# Surrogate-model predictions for possibly hypothetical materials

LiAl3CdNi4Hg (space group P-62m, hexagonal) by ML-r²SCAN → formation energy -0.3 eV per atom
Pd (001)/ScN (001) interface by ML-r2SCAN+rVV10 with HSE06 band edges → Φ_Bn 0.2 eV
SrBi2Ta2O9 (space group Cmc2_1, orthorhombic), (511)-oriented surface by ML-r²SCAN → surface energy 1.0 J/m²
CdSe0.3125Te0.6875/Zn0.375Cd0.625Te on CdTe(001) by ML-HSE06 + SOC (remark: this method failed a lab check) → conduction band offset (Zn0.375Cd0.625Te relative to CdSe0.3125Te0.6875) 0.4 eV
Si3Hf9O16 (space group P-3m1, trigonal), neutral oxygen monovacancy (VO), oxygen-rich environment by ML-r²SCAN → E_f 5.8 eV
Ba6CaCoAu3O13 (space group P-1, triclinic) by ML-r2SCAN+U (remark: without LO-TO splitting) → highest Γ-point phonon frequency 655 1/cm
Cd2S9N9 (space group P2/m, monoclinic) by ML-r²SCAN → formation energy 0.2 eV per atom
Hf12In2Co5NiPt (space group I4/mmm, tetragonal) by ML-r²SCAN → estimated E_g 0.0 eV
Zn (space group P63/mmc), dilute Ge solute by ML-r²SCAN → solution energy referenced to the solute's elemental chemical potential 0.6 eV
amorphous La0.37Ta0.28Si0.26Hf0.09O1.06N0.596 by ML-r2SCAN+rVV10 (remark: a learned potential made the glass) → dens. 6.7 g/cm^3
Al4B6O15 (space group R3), Sn on Al's site by ML-r2SCAN with HSE06 band edges (remark: further charges may be stable) → (1+/0) thermodynamic transition level above the valence band edge 4.6 eV
amorphous Ge12Si23Se65 (at.%) by an ML model of a learned potential → dens. 3.3 g/cm^3
Sc4PtCu2Al (space group R-3m, rhombohedral), neutral aluminum monovacancy (VAl), aluminum-rich environment by ML-r²SCAN → E_f 1.8 eV
amorphous Ge21Si38Sb12Te29 (at.%) by ML-r²SCAN (remark: a learned potential made the glass) → DC dielectric constant 20
amorphous (ZnO)0.571(In2O3)0.236(Al2O3)0.193 by ML-r2SCAN+rVV10 (remark: a learned potential made the glass) → Young's modulus (Y) 106 GPa
amorphous B35Si34Al31 oxide by ML-r2SCAN+rVV10 (remark: a learned potential made the glass) → Young's modulus (Y) 60 GPa